Predictions of a model fitted to DFT (not calculations):

We ran ML-r2SCAN+rVV10 on amorphous Al18C78H4 (at.%, mass density 1.862 g cm⁻³) (remark: a learned potential made the glass) and found that its formation energy E_f is 0.42 eV/atom.
When K2CuAlP2 (P-4m2) is calculated with ML-r2SCAN, the predicted bandgap is 0.92 eV.
We ran ML-r2SCAN with HSE06 band edges on a Ba antisite on the Pt site (BaPt) in BaNd2PtO5 (#127) (at the defect's most favorable μ limit) (remark: further charges may be stable) and found that its formation energy (EF = Eg/2) is 3.34 eV.
We ran ML-r2SCAN with HSE06 band edges on a Sm self-interstitial (Sm_i) in SmP5O14 (#14) (remark: further charges may be stable; 4f levels left out) and found that its E(0/1+) - E_VBM is 5.34 eV.